compound & symmetry & theory & result \\
\hline
Ga2V4O13 & P3 & ML-r²SCAN & shear modulus 26 GPa \\
Mg6MnVO8 & P4/mmm & ML-r2SCAN+U and HSE06 & electronic permittivity 3.4 \\